Estimates, from a fitted model

ML-estimated Debye θ [K]:
Ce₀.₁₅Yb₀.₈₅: 115
Ag₁₃Eu: 201
LuPtSi: 269
YCdNi₄ (space group F4̄3m, No. 216): 339
Sr2EuO4: 354
K2Sn7: 170
Zn₀.₈₇Ca₀.₁₃O: 393
NiOSi2: 535
SnCrSb: 252
Ca3Sb4Mn4: 247
SmBiTe: 195
YAu₂Ir₃: 245
PrNiPO: 308
Y1.7Co3Si5Br0.3: 516
SnAsS: 231
NiBr₀.₄F₁.₆: 351